trigonal CCrNW [P-3m1, trigonal]
functional: ML-r2SCAN meta-GGA
estimated energy gap: 0.00 eV

Sc2CdS4 [I-42d]
functional: ML-r2SCAN meta-GGA
estimated energy gap: 1.91 eV

Fr3SbS4 [Cmc21]
functional: ML-r2SCAN+rVV10
remark: without LO-TO splitting
top zone-centre optical mode: 385 cm⁻¹

In0.1875Al0.8125P/GaAs on GaAs(110)
functional: ML-HSE06 + SOC
remark: this method failed a lab check
band offset VBM(first layer) − VBM(second layer): -0.87 eV

triclinic ordered Hg0.25Cd0.75Se [P-1, triclinic]
functional: ML-r2SCAN meta-GGA
lattice contribution to the thermal conductivity at room temperature (directional average, single isotope per element, r2SCAN + BTE): 0.89 W/m·K

amorphous 63Y2O3–37Al2O3 (mol%)
functional: ML-r2SCAN with HSE06's shift
remark: a learned potential made the glass; this method failed a lab check
estimated Tauc optical gap: 5.52 eV

trigonal Al6Cr6Mn8N19 [P3m1, trigonal]
functional: ML-r2SCAN meta-GGA
E_form: -0.92 eV atom⁻¹

AlAs0.25Sb0.75/In0.0625Al0.9375Sb on GaSb(001)
functional: ML-HSE06 + SOC
remark: this method failed a lab check
band offset VBM(first layer) − VBM(second layer): -0.16 eV

orthorhombic Gd2I3In6Mg3Os [Cmcm, orthorhombic], In–I antisite pair, charge: 0
functional: ML-r2SCAN meta-GGA
E_f (close antisite pair): 1.17 eV

triclinic GeO15S3Sn2 [P-1, triclinic]
functional: ML-r2SCAN meta-GGA
E_form: -1.54 eV atom⁻¹

Sr9Tb3Co3CuPt4 [P42/nnm]
functional: ML-r2SCAN meta-GGA
remark: 4f levels left out
estimated energy gap: 0.00 eV

Fm-3m Rh(111) on I-43m Ca4Al6O13(100)
functional: ML-r2SCAN+rVV10
remark: this method failed a lab check
work of separation: 0.83 J/m^2

ScGa3 on AlGaSb2(001)
functional: ML-r2SCAN meta-GGA
interfacial energy σ: 0.52 J/m^2

CoZnSi4 [P4/mmm], Si migration by the interstitial mechanism, path: the easiest
functional: ML-r2SCAN on a learned potential's paths
migration barrier Em: 0.84 eV

tetragonal Cu3In3Pd [I4mm, tetragonal], (001) surface plane
functional: ML-RPBE
RPBE adsorption energy of O: 1.01 eV

BRuO4 [P21/c]
functional: ML-r2SCAN meta-GGA
effective mass of a hole (m*h): 2.18 m₀

tetragonal Pt2Y [I4/mmm, tetragonal], (110) surface plane
functional: ML-RPBE
E_ads of OOH (RPBE): 2.74 eV

tetragonal O12Pb4Ti3Zr [I4mm, tetragonal], neutral missing O atom, under oxygen-rich conditions
functional: ML-r2SCAN meta-GGA
formation energy E_f: 5.19 eV

monoclinic Al6Os4SiZn [P2_1, monoclinic], missing Al atom, under the most favorable growth conditions for the defect
functional: ML-r2SCAN with HSE06 band edges
remark: further charges may be stable
formation energy (EF = Eg/2): 1.74 eV

BaPt2Ga3 [C2/m]
functional: ML-r2SCAN meta-GGA
plasma frequency ωp: 3.51 eV

W2Pd [I4/mcm], (312) surface
functional: ML-DFT (PBEsol)
WF: 4.61 eV

MgAu2In2 [Pmmn], neutral Mg vacancy, Mg-rich
functional: ML-r2SCAN meta-GGA
formation energy E_f: 1.45 eV

tetragonal Nb3B2(110)/orthorhombic TiSi(001)
functional: ML-r2SCAN+rVV10
remark: this method failed a lab check
work of separation: 3.90 J/m^2

monoclinic La2SiO5(010)/cubic CdS(100), coincidence cell 2
functional: ML-r2SCAN+rVV10 with HSE06 band edges
band offset VBM(film) − VBM(substrate): -1.44 eV

PtSn4 on Ga2AsSb(001)
functional: ML-r2SCAN with HSE06 band edges
remark: this method failed a lab check
Ec − EF at the interface: 0.18 eV

CaZnO2 [P3121], Zn and Ca on each other's sites, charge: 0
functional: ML-r2SCAN meta-GGA
E_f (close antisite pair): 1.35 eV

Ca2ScNi9 [R-3m]
functional: ML-r2SCAN meta-GGA
estimated energy gap: 0.00 eV

monoclinic Er3Ge10Mn10Y2 [Pm, monoclinic]
functional: ML-r2SCAN meta-GGA
plasma frequency ωp: 1.28 eV

hexagonal C12Ca [P6/mmm, hexagonal], (10-11) surface plane
functional: ML-r2SCAN+rVV10
γ_surf: 2.02 J/m^2

a-Ga23Si34Se35Te8
functional: ML-r2SCAN+rVV10
remark: a learned potential made the glass
Young's modulus: 48.7 GPa

Nb in an hcp Co matrix (T = 800 K)
functional: ML-r2SCAN meta-GGA
intergranular segregation free energy: -0.48 eV

rhombohedral Al2As4BeGe2 [R-3m, rhombohedral], neutral missing Al atom, under aluminum-rich conditions
functional: ML-r2SCAN+rVV10
formation energy E_f: 2.26 eV